Estimates, from a fitted model

Columns: ML-estimated enthalpy of formation ΔH_f [eV/atom]; ML-estimated tensile modulus [gigapascals]
platinum phosphide (Pt3P): -0.37 130
lanthanum telluride (La5Te4): -1.6 63
lanthanum antimonide (LaSb3): -0.75 72
Rb3BrF2: -2.6 28
Sc-Cu compound Sc2Cu3: -0.25 110
Ca2GeC3: -0.20 67
NiSBr4: -0.41 25
cesium molybdenum nitride (Cs3MoN3): -0.47 30